Surrogate-model predictions for possibly hypothetical materials (not first-principles results):

1. AgGdCl4 (space group Aea2), (100) surface, from the bulk band edges: ML-HSE CBM depth below vacuum 3.72 eV
2. cubic Cd3HgS4 (100) surface (space group P-43m, No. 215), from the bulk band edges: ML-r²SCAN CBM depth below vacuum 4.70 eV